Surrogate-model predictions

Calculations on the trigonal ditantalum nitride (112̄1̄)/cubic YPt₂(111) interface with ML-estimated r²SCAN+rVV10 yield a work of separation of 3.94 J/m². Calculations on the orthorhombic germanium selenide (100)/tetragonal rubidium azide (112) interface with ML-estimated r²SCAN+rVV10 yield a work of separation of 0.28 J/m². Calculations on the hexagonal potassium bismuthide (101̄0)/orthorhombic lanthanum yttrium oxide (110) interface with ML-estimated r²SCAN+rVV10 yield a work of separation of 0.73 J/m². With ML-estimated r²SCAN+rVV10, we obtain for lead(001) bonded to Sn-terminated orthorhombic perovskite-structured calcium stannate (010) (remark: this method failed a lab check: a work of adhesion's change between two substrates) a work of separation of 0.83 J/m². Calculations on the trigonal titanium disulfide (0001)/tetragonal magnesium germanium phosphide (101) interface with ML-estimated r²SCAN+rVV10 yield a work of separation of 0.67 J/m². Calculations on the tetragonal CoPt(101)/cubic niobium(110) interface with ML-estimated r²SCAN+rVV10 yield a work of separation of 4.9 J/m². With ML-estimated r²SCAN+rVV10, we obtain for the orthorhombic hafnium monosilicide (110)/cubic calcium(100) interface a work of separation of 1.65 J/m². Calculations on the cubic copper(111)/monoclinic Pd₅B₂(201) interface with ML-estimated r²SCAN+rVV10 yield a work of separation of 3.19 J/m². Calculations on the cubic tantalum(100)/orthorhombic SrSi₆N₈(100) interface with ML-estimated r²SCAN+rVV10 (remark: this method failed a lab check: work of separation) yield a work of separation of 3.16 J/m². With ML-estimated r²SCAN+rVV10, we obtain for the tungsten(110) [Im3̄m]/cubic TiRu(110) interface a work of separation of 6.47 J/m². With ML-estimated r²SCAN+rVV10, we obtain for the cubic Mo₃Ga(111)/cubic sodium(110) interface a work of separation of 1.54 J/m². Calculations on the monoclinic zirconium tritelluride (001)/cubic germanium(100) interface with ML-estimated r²SCAN+rVV10 (remark: this method failed a lab check: work of separation) yield a work of separation of 0.7 J/m². With ML-estimated r²SCAN+rVV10, we obtain for the monoclinic hafnium triselenide (001)/monoclinic gadolinium tantalate (001) interface a work of separation of 0.3 J/m². Calculations on titanium aluminide (101) bonded to N-terminated tantalum nitride (101̄2) (tungsten carbide type) with ML-estimated r²SCAN+rVV10 (remark: this method has passed no lab check, and failed one on pairs that react) yield a work of separation of 3.89 J/m². Calculations on the hexagonal gallium nitride (101̄0)/orthorhombic bismuth metasilicate (110) interface with ML-estimated r²SCAN+rVV10 yield a work of separation of 1.65 J/m². Calculations on the orthorhombic bismuth niobate (010)/tetragonal SrCu₂O₂(100) interface with ML-estimated r²SCAN+rVV10 yield a work of separation of 1.11 J/m².